Within ML-r2SCAN and r2SCAN+rVV10, GdY2Ag5Se7 (space group P-1) is found to have an α_e of 59 Å³ per formula unit. Within ML-r2SCAN meta-GGA, CaCo4C (space group P6/mmm) is found to have a largest atom-resolved magnetic moment of 1.8 μ_B.